{"formula": "IrNa3Pu2S7", "sg": "#157", "xc": "ML-DFT-r2SCAN", "VB1–VB2 splitting in the spin channel of the VBM [eV]": 0.04}
{"formula": "Cu2O9Si3", "sg": "#2", "xc": "ML-r2SCAN+U", "VB1–VB2 splitting in the spin channel of the VBM [eV]": 0.02}